Machine-learning estimates, not calculations

compound & functional & remark & work of separation [J m⁻²] \\
\hline
face-centered cubic palladium(110)/orthorhombic scandium monogermanide (001) interface & ML-predicted r2SCAN+rVV10 & - & 3.83 \\
P42/mnm Ti2N(110) on P-3m1 Zr5Te6(11-20) & ML-predicted r2SCAN+rVV10 & - & 2.48 \\
Pm-3m TbHg(100) on Pm-3m Sc3InN(110) & ML-predicted r2SCAN+rVV10 & - & 2.45 \\
hexagonal LaCu$_2$(10-10)/tetragonal copper indium diselenide (110) interface & ML-predicted r2SCAN+rVV10 & this method failed a lab check: work of separation & 1.87 \\
Pm-3m Ti3InN(110) on I41/a ZrGeO4(001) & ML-predicted r2SCAN+rVV10 & this method failed a lab check: work of separation & 3.15 \\
rhombohedral indium monoselenide (0001)/trigonal samarium oxysulfide (0001) interface & ML-predicted r2SCAN+rVV10 & - & 0.41 \\
cubic tantalum nitride (100)/cubic cesium tellurium bromide (100) interface & ML-predicted r2SCAN+rVV10 & this method failed a lab check: work of separation & 0.34 \\
cubic BaNbO$_3$(100)/B2 TmTl(110) interface & ML-predicted r2SCAN+rVV10 & - & 1.91 \\
lanthanum gallate (120) (orthorhombic perovskite type) with a thallium(0001) overlayer & ML-predicted r2SCAN+rVV10 & this method failed a lab check: a work of adhesion's change between two substrates & 0.65 \\
ditantalum silicide (101) (CuAl2 type) with a lanthanum(001) overlayer & ML-predicted r2SCAN+rVV10 & this method has passed no lab check, and failed one on pairs that react & 2.61 \\
Cu3Au-type NbIr$_3$(110)/orthorhombic scandium monogermanide (111) interface & ML-predicted r2SCAN+rVV10 & - & 4.14 \\
hexagonal Pt$_2$Si$_3$(10-10)/cubic SrPd$_2$(100) interface & ML-predicted r2SCAN+rVV10 & - & 2.63 \\